Estimates from a network trained on simulations for possibly hypothetical materials

Sc15Ta16O60(AsO4) in C2 | ML-HSE06 | predicted band gap: 4.16 eV
Cs3Mn2Bi2Cl15 in P4/mbm | ML-HSE06 | predicted band gap: 1.27 eV
copper scandium sulfide CuScS₂ in #156 | ML-HSE06+D3 | predicted band gap: 1.87 eV
intermetallic Rh₂Pt in #62 | ML-HSE06 | predicted band gap: 0.00 eV